Properties predicted by machine learning (not first-principles results).

Ho2S3 (Ia-3, #206) was studied in ML-DFT-HSE06 (remark: 4f levels left out), where its estimated electronic band gap equals 3.29 eV.

Cs7Ca2H11 (C2/m, #12) was studied in ML-DFT-HSE06, where its estimated electronic band gap equals 3.50 eV.

Na2Cd4InGaSe8 (P21, #4) was studied in ML-DD-r2SCANH with spin-orbit coupling, where its estimated electronic band gap equals 2.45 eV.

Within ML-DFT-HSE06, Ca3Ti4InIO16 (P-1, #2) is found to have an estimated electronic band gap of 4.27 eV.

Within ML-DFT-HSE06, NiAuSi (Imma, #74) is found to have an estimated electronic band gap of 0.00 eV.

Cs2MgSnTe4 (Cmce) was studied in ML-DFT-HSE06, where its estimated electronic band gap equals 1.76 eV.

Within ML-DFT-HSE06, CaCdNp2O8 (Cmmm) is found to have an estimated electronic band gap of 3.10 eV.

RbHgBrH2 (P4/mbm, #127) was studied in ML-DD-RSH-CAM with spin-orbit coupling, where its estimated electronic band gap equals 3.56 eV.

Pt7Ti6SiS28 (R-3, #148) was studied in ML-G0W0 with spin-orbit coupling, where its estimated electronic band gap equals 1.31 eV.

LiZn4Fe2H13 (P63/mmc, #194) was studied in ML-DFT-HSE06, where its estimated electronic band gap equals 3.61 eV.

Within ML-DFT-HSE06, CuFeSc2O6 (Pbam, #55) is found to have an estimated electronic band gap of 1.71 eV.

InGa2N3 (Imm2, #44) was studied in ML-DFT-HSE06, where its estimated electronic band gap equals 1.85 eV.